This document contains no calculations or measurements, only machine-learned estimates of what each named method would give. Some random noise has been added.

Applied to the F interstitial held at a vacant site bordered by two Ga in substitutional positions in diamond cubic Si (Fd-3m), estimated HSE06 gives the neutral-interstitial binding energy as 3.0 eV.
Evaluating the work of separation after relaxation for CuPd(110)/LaAlO3(10-14) with 7.4e14 H atoms per square centimetre between film and substrate (remark: this method failed a lab check: a work of adhesion's change between two substrates) with estimated r2SCAN+rVV10 gives 1.28 J/m2.
In this work, the relaxed work of separation for an interface holding 2.1e14 atoms/cm² of N between AgMg(110) and MoB2(10-14) (remark: not checked against measurements) at the estimated r2SCAN level is 2.0 J/m2.
The estimated HSE06 functional places the binding energy (positive if they attract) (between neutral defects) for interstitial C next to interstitial Mn in cubic Sc2O3 (Ia-3) at about 4.64 eV.
For the attachment energy (one extra neutral interstitial joining a neutral cluster, positive if bound) for the Nb_i defect held at the vacancy-centred Te2V cluster in diamond-cubic Ge, the estimated HSE06 value is 1.9 eV.
Entry for P_As-Ba_Al in zincblende AlAs: estimated HSE06 binding energy Eb for neutral pair from neutral constituents (> 0 is attractive) = 0.6 eV.
Result for a single Zn interstitial at the WGe2/Si(111) interface (remark: an idealized interface), estimated r2SCAN level, interface segregation energy (referenced to the dopant inside the semiconductor, negative if the best interface site attracts it): -1.42 eV.
For the pair binding energy for neutral defects (positive = bound) of Br on O's site next to Cl on O's site in wurtzite BeO (P63mc), estimated HSE06 yields -0.9 eV.
The estimated r2SCAN data give the relaxed separation energy per unit area for an overlayer of Sb(0001) on SrF2(111) with an amount of C equivalent to 3/4 ML at the buried interface (remark: not checked against measurements) as 0.2 J/m2.
This section concerns a layer of Pb(001) on a substrate of NiSi(111) with Cl at a coverage of 1.56 ML sandwiched between them (remark: not checked against measurements), whose work of separation (relaxed separated slabs minus the joined interface, per unit area, with the impurity on its preferred side) in estimated r2SCAN is about 0.4 J/m2.
For nitrogen-site hydrogen adjacent to the iron interstitial (H_N–Feᵢ) in beta-silicon nitride, the estimated HSE06 association energy for neutral pair from neutral constituents (energy released on pairing) is about 4.8 eV.
Within estimated HSE06, the binding energy of the complex (> 0 is attractive) for neutral pair from neutral constituents for the Ba–H complex (Ba_La–H_O) in hexagonal La2O3 (#164) comes to 0.8 eV.
The relaxed work of separation that estimated r2SCAN+rVV10 assigns to the Tl(0001)/ZrC(001) junction incorporating F impurities at 1.3e15 cm⁻² (remark: this method has passed no lab check, and failed one on pairs that react) is 1.3 J/m2.
